Task: estimate the ML-r2SCAN+U+rVV10 shifted to the HSE06 gap result for RbNiInCl6 [P312].
Answer: refractive index at 589 nm (E ⊥ c) 1.73

Q: What does ML-r²SCAN give for Si2Rh5Ge4 [Fmmm]?
A: The solar absorptance at zero transmittance is 46.8 %.

Q: What does ML-r²SCAN give for ordered Zn0.5Mg0.5S [Pmc21]?
A: The largest shear component of the piezoelectric strain tensor is 9.3 pC/N.

Task: estimate the ML-r²SCAN result for Sr3MgO4 [Pm-3m].
Answer: vibrational Helmholtz energy A_vib at 1000 K -312 meV per atom